{"compound": "silver gallium oxide", "space_group": "R-3m", "system": "germanium-on-oxygen substitution", "method": "ML-r²SCAN with HSE06 band edges", "remark": "further charges may be stable", "charge-state transition level (0/1-) referenced to the VBM [eV]": 1.83}
{"compound": "Yb2Co21Mo6", "space_group": "Fm-3m", "method": "ML-r2SCAN", "ΔEf [eV per atom]": 0.07}
{"compound": "Ta₂MoIr", "space_group": "P2₁/m", "method": "ML-r2SCAN", "estimated E_gap [eV]": 0.00}
{"compound": "amorphous In16As54La30", "method": "ML-r2SCAN", "remark": "a learned potential made the glass", "total dielectric constant (electronic + ionic)": 24.1}
{"compound": "amorphous Al61Si31La8 oxynitride with 11% N", "method": "ML-r2SCAN", "remark": "a learned potential made the glass", "estimated Eg (with band tails) [eV]": 3.57}
{"compound": "1L WSi₂N₄/NbSe₂", "method": "ML-r²SCAN+rVV10", "work of adhesion W_adh for rigid separation [J/m^2]": 0.31}
{"compound": "CaAgP", "space_group": "P63/mmc", "method": "ML-r2SCAN", "conduction-band effective mass [mₑ]": 0.48}
{"compound": "Ca₄Zn₃Cu₈Ni₉", "space_group": "C2/m", "method": "ML-r2SCAN", "compression modulus [GPa]": 112}
{"compound": "Ca₈TiPb₃O₁₆", "space_group": "Pm", "system": "300 K", "method": "ML-r2SCAN", "lattice contribution to thermal conductivity in the isotopically pure limit [W/m·K]": 2.86}
{"compound": "YAg16Mo3O12F15", "space_group": "P-1", "method": "ML-r²SCAN+rVV10", "ΔEf [eV per atom]": -1.54}
{"compound": "TiN(001)/Nb₂O₅(110) (B-type pentoxide type) stack", "method": "ML-r²SCAN+rVV10 with HSE06 band edges", "Ec − EF at the interface [eV]": 0.55}
{"compound": "1L α-In₂Se₃ (octahedral In down)/Co(10-10)", "method": "ML-r²SCAN+rVV10", "work of adhesion W_adh for rigid separation [J/m^2]": 3.11}
{"compound": "Ti₅Ge₃/Ge(110) stack", "method": "ML-r2SCAN", "interfacial energy σ [J/m^2]": 0.85}
{"compound": "P-3m1 PtSe2(0001) on P31c Si3N4(10-10)", "method": "ML-r²SCAN+rVV10", "remark": "this method failed a lab check", "work of separation (WoS) [J/m^2]": 0.64}
{"compound": "(110) Sn₁₅CdSe₁₆ surface", "space_group": "Im-3m", "method": "ML-r2SCAN", "surface energy per unit area [J/m^2]": 0.20}
{"compound": "CaNa₂O₂", "space_group": "I4₁/amd", "method": "ML-PBE0", "estimated E_gap [eV]": 4.98}
{"compound": "RbH₂I₃O₉", "space_group": "P1", "system": "fluorine-on-oxygen substitution", "method": "ML-HSE06", "remark": "further charges may be stable", "charge-state transition level (1+/0) referenced to the VBM [eV]": 2.72}
{"compound": "bilayer TiTeS", "method": "ML-r²SCAN+rVV10", "remark": "this method failed a lab check", "reversible work of separation per unit interface area [J/m^2]": 0.319}
{"compound": "Li₂Pb(SO₄)₂", "space_group": "R-3m", "system": "vanadium-on-lead substitution", "method": "ML-r²SCAN with HSE06 band edges", "remark": "further charges may be stable", "charge-state transition level (1+/0) referenced to the VBM [eV]": 2.67}
{"compound": "Ca₁₀Ga₂Si₃O₇", "space_group": "Fmm2", "method": "ML-HSE06", "estimated E_gap [eV]": 0.37}
{"compound": "YGe/ZnS(001) stack", "method": "ML-r2SCAN", "interfacial energy σ [J/m^2]": -1.25}
{"compound": "a-Ge–As–Sb–Se (20 at.% Ge, 5 at.% As, 35 at.% Sb and 40 at.% Se)", "method": "ML-r²SCAN+rVV10", "remark": "a learned potential made the glass", "material density [g/cm3]": 5.24}
{"compound": "interface of Ga₀.₈₇₅Al₀.₁₂₅As with GaSb₀.₅As₀.₅ (substrate: InP(001))", "method": "ML-HSE06 with spin–orbit coupling", "remark": "this method failed a lab check", "ΔEv (Al₀.₁₂₅Ga₀.₈₇₅As relative to GaAs₀.₅Sb₀.₅) [eV]": -0.28}
{"compound": "(20-1) Bi₅Mn₂O₁₂ surface", "space_group": "C2/m", "method": "ML-r2SCAN", "work function Φ [eV]": 4.77}